# Neural-network predictions for materials that may not exist (not simulated directly)

[ML-r²SCAN+rVV10 with HSE06 band edges] hexagonal cadmium selenide (CdSe) (space group #186), vanadium on the selenium site, at the allowed chemical potentials that minimize its formation energy (remark: further charges may be stable): formation energy (E_F = E_g/2) = 2.48 eV
[an ML model of the study of a defect (r²SCAN+rVV10, against HSE06's band edges)] monoclinic Cu2CdGeTe2Se2 (space group #5), interstitial carbon atom (remark: further charges may be stable): E_form (mid-gap Fermi level, growth conditions favoring the defect) = 4.03 eV
[an ML model of the study of a defect (r²SCAN+rVV10, against HSE06's band edges)] orthorhombic InSiAs (space group #44), interstitial hydrogen atom (remark: further charges may be stable): E_form (mid-gap Fermi level, growth conditions favoring the defect) = 1.59 eV
[ML-r²SCAN+rVV10 with HSE06 band edges] monoclinic KSb (space group #14), interstitial tungsten atom, at the allowed chemical potentials that minimize its formation energy (remark: further charges may be stable): formation energy (E_F = E_g/2) = 4.22 eV